Task: estimate the ML-DFT-r2SCAN result for LaTaSeN2 (Pmc21).
Answer: shear modulus μ 62 GPa

Task: estimate the ML-DFT-PBEsol result for a (312)-oriented surface of ReMn3 (#63).
Answer: surface energy per unit area 3.48 J/m²